These calculated values have been blurred a little, so none is exact

o-HfO2 (space group Pca21), substitutional lutetium on the hafnium sublattice
functional: approximate HSE06
0/-1 level, VBM-referenced: 0.88 eV